Estimated by a model fitted to DFT

At the surrogate r2SCAN+rVV10 level, I4/mcm CuAl2(110) on P4/mmm NbIr(101) shows a work of separation per unit area of 3.97 J/m².

At the surrogate r2SCAN+rVV10 level, diiron boride (101) (I4/mcm) covered by pentatungsten trisilicide (110) (I4/mcm) shows a work of separation per unit area of 4.91 J/m².